Approximate values from a learned model for materials that may not exist (not first-principles results)

With ML-r²SCAN+rVV10, we obtain for Cmcm YGe3(010) on Pnma Cd2GeAs4(001) (remark: this method failed a lab check) a work of separation of 1.5 J/m².
Calculations on I-42d MgGeAs2(110) on Pnma Sb2Se3(100) with ML-r²SCAN+rVV10 (remark: this method failed a lab check) yield a work of separation of 0.4 J/m².
Calculations on Pnma PtSi(100) on R3m InSe(0001) with ML-r²SCAN+rVV10 (remark: this method failed a lab check) yield a work of separation of 0.6 J/m².
With ML-r²SCAN+rVV10, we obtain for TiSi2 (001) [Fddd] on a BAsO4 (100) substrate (remark: this method failed a lab check) a work of separation of 1.7 J/m².
Calculations on MoSe2 (0001) on an InGaAs2 (001) [zincblende (100)] substrate with ML-r²SCAN+rVV10 (remark: this method failed a lab check) yield a work of separation of 0.4 J/m².
With ML-r²SCAN+rVV10, we obtain for Bi (0001) on a Na (100) substrate (remark: this method failed a lab check) a work of separation of 0.7 J/m².
Calculations on ScNi2 (110) on an Ag2SeO4 (001) substrate with ML-r²SCAN+rVV10 (remark: this method failed a lab check) yield a work of separation of 4.7 J/m².
With ML-r²SCAN+rVV10, we obtain for LaPt2 (100) on a MgO (100) substrate (remark: this method failed a lab check) a work of separation of 0.9 J/m².
Calculations on Fd-3m YRh2(100) on Cmce BaSiN2(010) with ML-r²SCAN+rVV10 (remark: this method failed a lab check) yield a work of separation of 1.3 J/m².
With ML-r²SCAN+rVV10, we obtain for TbMg (100) on a SrBiO3 (10-1) substrate (remark: this method failed a lab check) a work of separation of 5.4 J/m².
With ML-r²SCAN+rVV10, we obtain for RbLaO2 (10-14) on a hexagonal CdS (11-20) substrate (remark: this method failed a lab check) a work of separation of 0.6 J/m².
With ML-r²SCAN+rVV10, we obtain for SrZn2As2 (10-11) on a LiF (100) substrate (remark: this method failed a lab check) a work of separation of 0.3 J/m².
Calculations on I-4 Cu2ZnGeTe4(001) on R-3m YOF(0001) with ML-r²SCAN+rVV10 (remark: this method failed a lab check) yield a work of separation of 0.3 J/m².
With ML-r²SCAN+rVV10, we obtain for NiAs (10-10) on a PtSi (011) substrate, coincidence cell 2 (remark: this method failed a lab check) a work of separation of 1.8 J/m².
Calculations on Im-3m Mo(110) on Fd-3m La2Sn2O7(100) with ML-r²SCAN+rVV10 (remark: this method failed a lab check) yield a work of separation of 2.3 J/m².
Calculations on Fm-3m KF(100) on I4/mmm Ba2ZrO4(001) with ML-r²SCAN+rVV10 (remark: this method failed a lab check) yield a work of separation of 0.6 J/m².
Calculations on Co2AlSi2 (01-11) on a CdZnTe2 (100) [zincblende (110)] substrate, coincidence cell 4 with ML-r²SCAN+rVV10 (remark: this method failed a lab check) yield a work of separation of 0.9 J/m².
Calculations on P63/mmc BN(0001) on Fm-3m Ir(100) with ML-r²SCAN+rVV10 (remark: this method failed a lab check) yield a work of separation of 0.6 J/m².
Calculations on Ti3B4 (001) on an Y2O3 (110) substrate with ML-r²SCAN+rVV10 (remark: this method failed a lab check) yield a work of separation of 1.6 J/m².
Calculations on Pm-3m NbO(100) on I41md TaAs(001) with ML-r²SCAN+rVV10 (remark: this method failed a lab check) yield a work of separation of 4.5 J/m².
Calculations on TiAl3 (112) on a cubic GaN (110) substrate with ML-r²SCAN+rVV10 (remark: this method failed a lab check) yield a work of separation of 2.5 J/m².
With ML-r²SCAN+rVV10, we obtain for Fm-3m TiN(100) on I4/mmm Ba2SnO4(001), fit 2 (remark: this method failed a lab check) a work of separation of 0.7 J/m².
With ML-r²SCAN+rVV10, we obtain for I41/a BaWO4(001) on P2/c YTaO4(001) (remark: this method failed a lab check) a work of separation of 1.5 J/m².
Calculations on Ca4As2O (101) on an AgAlO2 (10-10) substrate with ML-r²SCAN+rVV10 (remark: this method failed a lab check) yield a work of separation of 1.1 J/m².
Calculations on ScVO4 (101) on an AlP (110) substrate with ML-r²SCAN+rVV10 (remark: this method failed a lab check) yield a work of separation of 0.9 J/m².
With ML-r²SCAN+rVV10, we obtain for CaZnF4 (112) on a Ba2ZnO3 (001) substrate (remark: this method failed a lab check) a work of separation of 1.3 J/m².
Calculations on R-3c IrF3(01-12) on I4/mmm SnF4(001) with ML-r²SCAN+rVV10 (remark: this method failed a lab check) yield a work of separation of 1.1 J/m².
Calculations on PtTe (0001) on a ScNiSb (110) substrate, coincidence cell 2 with ML-r²SCAN+rVV10 (remark: this method failed a lab check) yield a work of separation of 1.2 J/m².
Calculations on Im-3m Nb(110) on P42/mnm SnO2(110), fit 3 with ML-r²SCAN+rVV10 (remark: this method failed a lab check) yield a work of separation of 3.3 J/m².
With ML-r²SCAN+rVV10, we obtain for HfSi2 (010) on a Fe3O4 (111) substrate (remark: this method failed a lab check) a work of separation of 3.0 J/m².
Calculations on ZnGeN2 (010) on a Cu2ZnSnSe4 (100) substrate with ML-r²SCAN+rVV10 (remark: this method failed a lab check) yield a work of separation of 0.9 J/m².
Calculations on fcc Co (111) on a V (110) substrate, coincidence cell 2 with ML-r²SCAN+rVV10 (remark: this method failed a lab check) yield a work of separation of 5.5 J/m².